# Predictions of a model fitted to DFT for real and hypothetical materials (not simulated directly)

[ML-r2SCAN meta-GGA] RhPSe (P213): polaronic binding energy of a hole = 4.3 meV